crystal  space group  theory  modulus of rigidity (G) [GPa]
PaZn13  Fm-3c  ML-r2SCAN  59
In12Fe8O27  P-1  ML-r²SCAN+U  59
Mg2FeTi3N6  P2/m  ML-r2SCAN  164
Mg13GeO12  P4/nmm  ML-r2SCAN  112
Fr3Na3Cd2HgSe6  P-1  ML-r²SCAN+rVV10  8.7
TiCoZn  Ama2  ML-r2SCAN  64
Ta3Co2GaC  Fd-3m  ML-r2SCAN  133
Rb8Li2AlIn3Cu2P8  I-4  ML-r²SCAN+rVV10  18.2
Cd3AlSb2(AsO4)6  R3  ML-r²SCAN+U  39.2
HfMn2Al5  I4/mmm  ML-r2SCAN  91
Ca2NiCu  P21/m  ML-r2SCAN  22.2
Dy3Sc2S7  C2/m  ML-r2SCAN  47.6
Na10VCrAsO9  P21/c  ML-r²SCAN+rVV10  26.9
MgZnSi  P4/nmm  ML-r²SCAN+rVV10  31.1
Zr5MnRe24Mo3As8  P2/m  ML-r2SCAN  111
Au6ZnAs  P4/nmm  ML-r2SCAN  15.5
Cs3MgH3S4O16  P21/c  ML-r²SCAN+rVV10  13.4
Ti4PdZnGa10  Pmmm  ML-r2SCAN  71
Zr3MnC2  P63/mmc  ML-r2SCAN  82
CoAu6Ga  P2/m  ML-r2SCAN  21.9
LiSbTe3  R-3m  ML-r²SCAN+D4  12.2
Ta8SbSe  Pmm2  ML-r2SCAN  53
SrNiPd4  P-6m2  ML-r2SCAN  50
CaMg2Au  Fm-3m  ML-r2SCAN  21.0
Ca2Ti3O8  Pmmn  ML-r2SCAN  56
CsKSb2S4  C2  ML-r²SCAN+rVV10  7.3
Sr2CaSb2  Cmcm  ML-r2SCAN  17.5
RbBiTe2  P-3m1  ML-r²SCAN+rVV10  16.4
Zn3Hg3GeS8  I41/acd  ML-r2SCAN  22.1
Nb3AlC  Pm-3m  ML-r2SCAN  83
In2CuGa3  P6/mmm  ML-r2SCAN  12.1
Cs2Sn2Ge2O7  P-3m1  ML-r2SCAN  24.1